Formula, Symmetry, Theory, Hole mass [m_e]
ScTi₃O₈, "P1̄, no. 2", ML-r2SCAN+U, 4
HfH₅C₂PO₃, "Cc, no. 9", ML-r2SCAN+rVV10, 4